cubic AlCu4Rh(331) surface [F-43m] by ML-DFT-r2SCAN -> surface energy σ 1.84 J m⁻²
glassy BC (atomic ratio B:C = 56:44, density 2.244 g/cm³) by ML-r2SCAN+rVV10 (remark: a learned potential made the glass) -> Young's modulus (Y) 275 GPa
orthorhombic Pd3Ta2Se8 [Pbam], tantalum-site nickel (NiTa) by ML-r2SCAN with HSE06 band edges (remark: further charges may be stable) -> transition level ε(−1/0) measured from the VBM 0.77 eV
tetragonal AlTcGe [I4mm] by ML-DFT-PBEsol -> predicted VBM–CBM gap 0.22 eV
triclinic TcVNaS3 [P1], vacancy on the technetium sublattice (v_{Tc}) by ML-DD-RSH-CAM (remark: further charges may be stable) -> transition level ε(0/+1) measured from the VBM 0.44 eV
BaSiF6 (10-10) (R-3m) on top of LuNbO4 (010) (C2/c) by ML-r2SCAN+rVV10 with HSE06 band edges -> valence band discontinuity ΔEv (positive if higher in BaSiF6) -2.33 eV
IrTe2/single-layer ZrS3 contact by ML-r2SCAN+rVV10 with HSE06 band edges (remark: this method failed a lab check) -> electron Schottky barrier 0.43 eV
Ag2BeSiTeSe3 [P1] by ML-DFT-r2SCAN (remark: without LO-TO splitting) -> highest optical phonon frequency at Γ 490 1/cm
amorphous Sn66In14Ga11Zn9 oxide by ML-DFT-r2SCAN (remark: a learned potential made the glass) -> dielectric constant κ (static) 14.6
trigonal Co3TeMoSeO7 [P-31c] by ML-r2SCAN+U and HSE06 -> high-frequency dielectric constant 5.08
tetragonal potassium hexafluoroniobate(V) (KNbF6) [P42/mcm], (102) face, from the bulk band edges by ML-DFT-HSE06 -> ionization potential 11.23 eV
cubic Bi2CdHgNa2(211) surface [Pm-3n] by ML-r2SCAN+D4 -> E_vac − EF 3.66 eV
MgO (110)/Li (110) interface by ML-r2SCAN+rVV10 (remark: this method failed a lab check) -> ideal work of separation 1.83 J m⁻²
a-SiO2/a-HfO2 interface with Te–Ca oxide interlayer (cation ratio 75:25) by ML-DFT-r2SCAN (remark: a learned potential made the glass; this method failed a lab check; the HfO2 is largely crystalline) -> threshold-voltage change (ΔVTH) -0.814 V
rhombohedral V21Cu4Sb4Pt3 [R-3c] by ML-DFT-r2SCAN -> ΔEf -0.22 eV per atom
tetragonal In11S16(111) surface [P-4m2] by ML-r2SCAN+rVV10 -> E_vac − EF 5.02 eV